1. ML ZrS3/Mo(110) interface: ML-r2SCAN+rVV10 with HSE06 band edges (remark: this method failed a lab check) n-type SBH -0.04 eV
2. ML WSSe (S side down)/Ti2CCl2 interface: ML-r2SCAN+rVV10 with HSE06 band edges (remark: this method failed a lab check) n-type SBH 0.72 eV
3. ML antimonene/Ru(11-20) interface: ML-r2SCAN+rVV10 with HSE06 band edges (remark: this method failed a lab check) n-type SBH 1.01 eV
4. ML BiOI/ZrSiTe interface: ML-r2SCAN+rVV10 with HSE06 band edges (remark: this method failed a lab check) n-type SBH 0.10 eV
5. monolayer BiOI on Cu3Au(111): ML-r2SCAN+rVV10 with HSE06 band edges (remark: this method failed a lab check) n-type SBH -0.45 eV
6. monolayer PtSe2 on Pd(110): ML-r2SCAN+rVV10 with HSE06 band edges (remark: this method failed a lab check) n-type SBH 1.10 eV
7. monolayer WSe2 on NbSe2: ML-r2SCAN+rVV10 with HSE06 band edges (remark: this method failed a lab check) n-type SBH 1.85 eV
8. ML MoTe2/Pt(100) interface: ML-r2SCAN+rVV10 with HSE06 band edges (remark: this method failed a lab check) n-type SBH 0.82 eV
9. ML PtTe2/NbC(100) interface: ML-r2SCAN+rVV10 with HSE06 band edges (remark: this method failed a lab check) n-type SBH 0.50 eV
10. ML HfS2/NiSi2(110) interface: ML-r2SCAN+rVV10 with HSE06 band edges (remark: this method failed a lab check) n-type SBH 0.32 eV
11. ML SnS/AuIn2(111) interface: ML-r2SCAN+rVV10 with HSE06 band edges (remark: this method failed a lab check) n-type SBH 0.83 eV
12. monolayer PbI2 on Ir(111): ML-r2SCAN+rVV10 with HSE06 band edges (remark: this method failed a lab check) n-type SBH 0.38 eV
13. monolayer ZrSe3 on Pt3Sn(111): ML-r2SCAN+rVV10 with HSE06 band edges (remark: this method failed a lab check) n-type SBH 0.29 eV
14. monolayer α-In2Se3 (tetrahedral In down) on graphite: ML-r2SCAN+rVV10 with HSE06 band edges (remark: this method failed a lab check) n-type SBH 0.54 eV
15. ML MoSSe (Se side down)/Ir(111) interface: ML-r2SCAN+rVV10 with HSE06 band edges (remark: this method failed a lab check) n-type SBH 1.02 eV
16. ML GaS/Pd(111) interface: ML-r2SCAN+rVV10 with HSE06 band edges (remark: this method failed a lab check) n-type SBH 1.16 eV
17. ML α-In2Se3 (tetrahedral In down)/TaSe2 interface: ML-r2SCAN+rVV10 with HSE06 band edges (remark: this method failed a lab check) n-type SBH 1.29 eV
18. ML arsenene/Ru(11-20) interface: ML-r2SCAN+rVV10 with HSE06 band edges (remark: this method failed a lab check) n-type SBH 1.05 eV
19. ML PtSe2/ZrC(100) interface: ML-r2SCAN+rVV10 with HSE06 band edges (remark: this method failed a lab check) n-type SBH 0.49 eV
20. ML HfS2/ZrSiSe interface: ML-r2SCAN+rVV10 with HSE06 band edges (remark: this method failed a lab check) n-type SBH 0.29 eV
21. ML SnO/Pt(100) interface: ML-r2SCAN+rVV10 with HSE06 band edges (remark: this method failed a lab check) n-type SBH 2.04 eV
22. ML PtSe2/NiTe2 interface: ML-r2SCAN+rVV10 with HSE06 band edges (remark: this method failed a lab check) n-type SBH 0.68 eV
23. ML BiOI/Zr(0001) interface: ML-r2SCAN+rVV10 with HSE06 band edges (remark: this method failed a lab check) n-type SBH -0.71 eV
24. ML h-BN/PtTe2 interface: ML-r2SCAN+rVV10 with HSE06 band edges (remark: this method failed a lab check) n-type SBH 3.18 eV
25. ML MoSSe (Se side down)/Sn(100) interface: ML-r2SCAN+rVV10 with HSE06 band edges (remark: this method failed a lab check) n-type SBH 0.84 eV
26. ML ZrS2/Ta(111) interface: ML-r2SCAN+rVV10 with HSE06 band edges (remark: this method failed a lab check) n-type SBH 0.61 eV
27. ML BiOBr/PdTe2 interface: ML-r2SCAN+rVV10 with HSE06 band edges (remark: this method failed a lab check) n-type SBH -0.07 eV
28. monolayer InSe on AuIn2(111): ML-r2SCAN+rVV10 with HSE06 band edges (remark: this method failed a lab check) n-type SBH 0.20 eV
29. ML WSi2N4/ZrSiTe interface: ML-r2SCAN+rVV10 with HSE06 band edges (remark: this method failed a lab check) n-type SBH 1.90 eV
30. ML WSSe (S side down)/Zn(0001) interface: ML-r2SCAN+rVV10 with HSE06 band edges (remark: this method failed a lab check) n-type SBH 0.37 eV
31. monolayer MoSSe (Se side down) on Al(100): ML-r2SCAN+rVV10 with HSE06 band edges (remark: this method failed a lab check) n-type SBH 0.85 eV
32. ML BiOI/Pd(111) interface: ML-r2SCAN+rVV10 with HSE06 band edges (remark: this method failed a lab check) n-type SBH -0.24 eV